Task: estimate the ML-r²SCAN+rVV10 result for I41/amd TiO2(112) on top of P-3m1 SrZn2P2(0001) (remark: this method failed a lab check).
Answer: work of separation 0.55 J/m²

Q: What does ML-r²SCAN+rVV10 give for Pnma LaYO3(100) on top of P4mm BaTiO3(110) (remark: this method failed a lab check)?
A: The work of separation is 2.64 J/m².

Task: estimate the ML-r²SCAN+rVV10 result for Cmcm NaAlF4(010) on Fd-3m MgAl2O4(100) (remark: this method failed a lab check).
Answer: work of separation 0.96 J/m²

Task: estimate the ML-r²SCAN+rVV10 result for Im-3m Ta(100) on top of I41/amd Zr9S2(001) (remark: this method failed a lab check).
Answer: work of separation 4.08 J/m²

Task: estimate the ML-r²SCAN+rVV10 result for Fm-3m Ir2P(111) on top of P21/m PbTi3O7(001) (remark: this method failed a lab check).
Answer: work of separation 1.23 J/m²

Q: What does ML-r²SCAN+rVV10 give for R-3m KYS2(10-11) on top of Pnna BiTaO4(010) (remark: this method failed a lab check)?
A: The work of separation is 0.69 J/m².

Q: What does ML-r²SCAN+rVV10 give for Pnma Co2Si(100) on Pnma NiGe(001) (remark: this method failed a lab check)?
A: The work of separation is 3.96 J/m².

Q: What does ML-r²SCAN+rVV10 give for Fd-3m Ge(110) on top of Pm-3m HfRu(110) (remark: this method failed a lab check)?
A: The work of separation is 3.26 J/m².

Task: estimate the ML-r²SCAN+rVV10 result for Cmc21 Si2N2O(110) on top of Fm-3m YH2(111) (remark: this method failed a lab check).
Answer: work of separation 2.10 J/m²

Q: What does ML-r²SCAN+rVV10 give for R-3m Ca2PI(10-14) on top of Pnnm OsAs2(101) (remark: this method failed a lab check)?
A: The work of separation is 1.24 J/m².

Task: estimate the ML-r²SCAN+rVV10 result for Cmcm CrB(010) on Fm-3m CaF2(111) (remark: this method failed a lab check).
Answer: work of separation 0.78 J/m²

Q: What does ML-r²SCAN+rVV10 give for P21/c MoO2(10-1) on top of P2/c ScTaO4(010) (remark: this method failed a lab check)?
A: The work of separation is 1.33 J/m².